a-B0.9Zn0.1O1.45/GaN interface
functional: ML-r²SCAN with hybrid band edges
remark: a learned potential made the glass; this method failed a lab check
electron injection barrier: 4.13 eV

a-Sc0.6Zr0.4O1.7/single-layer WS2 interface
functional: ML-r²SCAN with hybrid band edges
remark: a learned potential made the glass; this method failed a lab check
electron injection barrier: 1.99 eV

a-La0.5Dy0.5O1.09N0.27/4H-SiC interface
functional: ML-r²SCAN with hybrid band edges
remark: a learned potential made the glass; this method failed a lab check; 4f levels left out
electron injection barrier: -0.18 eV

a-Sm0.6P0.4O1.9/GaN interface
functional: ML-r²SCAN with hybrid band edges
remark: a learned potential made the glass; this method failed a lab check; 4f levels left out
electron injection barrier: 2.97 eV

amorphous Y0.5Ti0.5O1.07N0.46 on InGaAs2
functional: ML-r²SCAN with hybrid band edges
remark: a learned potential made the glass; this method failed a lab check
electron injection barrier: 1.75 eV

a-B0.9Ge0.1O1.33N0.15/Si interface
functional: ML-r²SCAN with hybrid band edges
remark: a learned potential made the glass; this method failed a lab check
electron injection barrier: 3.09 eV

a-InTaO4/single-layer MoTe2 interface
functional: ML-r²SCAN with hybrid band edges
remark: a learned potential made the glass; this method failed a lab check
electron injection barrier: 0.22 eV

a-Be0.7Sr0.3O/single-layer WS2 interface
functional: ML-r²SCAN with hybrid band edges
remark: a learned potential made the glass; this method failed a lab check
electron injection barrier: 3.59 eV

amorphous Ti0.8N0.2O1.5 on GaN
functional: ML-r²SCAN with hybrid band edges
remark: a learned potential made the glass; this method failed a lab check
electron injection barrier: 0.45 eV

amorphous Hf0.6Ti0.4O1.45N0.36 on GaN
functional: ML-r²SCAN with hybrid band edges
remark: a learned potential made the glass; this method failed a lab check
electron injection barrier: 0.68 eV

a-Ge0.9La0.1O1.42N0.35/Ga2AsSb interface
functional: ML-r²SCAN with hybrid band edges
remark: a learned potential made the glass; this method failed a lab check
electron injection barrier: 1.11 eV

a-Sm0.8In0.2O1.5/GaN interface
functional: ML-r²SCAN with hybrid band edges
remark: a learned potential made the glass; this method failed a lab check; 4f levels left out
electron injection barrier: 0.35 eV

amorphous Y0.8Si0.2O1.6 on GaAs
functional: ML-r²SCAN with hybrid band edges
remark: a learned potential made the glass; this method failed a lab check
electron injection barrier: 2.21 eV

a-Si0.8Tc0.2O2/4H-SiC interface
functional: ML-r²SCAN with hybrid band edges
remark: a learned potential made the glass; this method failed a lab check
electron injection barrier: 1.53 eV

amorphous Tb0.7P0.3O1.1N0.47 on InGaAs2
functional: ML-r²SCAN with hybrid band edges
remark: a learned potential made the glass; this method failed a lab check; 4f levels left out
electron injection barrier: 2.89 eV

a-La0.9Sc0.1O0.91N0.39/Ga2AsP interface
functional: ML-r²SCAN with hybrid band edges
remark: a learned potential made the glass; this method failed a lab check
electron injection barrier: 0.60 eV

amorphous TiO2 on SiGe
functional: ML-r²SCAN with hybrid band edges
remark: a learned potential made the glass; this method failed a lab check
electron injection barrier: 0.42 eV

a-Ge0.7Zr0.3O2/4H-SiC interface
functional: ML-r²SCAN with hybrid band edges
remark: a learned potential made the glass; this method failed a lab check
electron injection barrier: 0.41 eV

a-Pr0.6Si0.4O1.24N0.31/Si interface
functional: ML-r²SCAN with hybrid band edges
remark: a learned potential made the glass; this method failed a lab check; 4f levels left out
electron injection barrier: 1.89 eV

a-Tb0.9Sc0.1O1.5/Ge interface
functional: ML-r²SCAN with hybrid band edges
remark: a learned potential made the glass; this method failed a lab check; 4f levels left out
electron injection barrier: 2.45 eV

a-Ga0.8Ti0.2O1.6/GaN interface
functional: ML-r²SCAN with hybrid band edges
remark: a learned potential made the glass; this method failed a lab check
electron injection barrier: 0.94 eV

amorphous Al0.9In0.1O1.29N0.14 on monolayer WSe2
functional: ML-r²SCAN with hybrid band edges
remark: a learned potential made the glass; this method failed a lab check
electron injection barrier: 0.54 eV

amorphous Ca2Nb2S7 on Ge
functional: ML-r²SCAN with hybrid band edges
remark: a learned potential made the glass; this method failed a lab check
electron injection barrier: 1.41 eV

a-As2O5/single-layer WSe2 interface
functional: ML-r²SCAN with hybrid band edges
remark: a learned potential made the glass; this method failed a lab check
electron injection barrier: -0.33 eV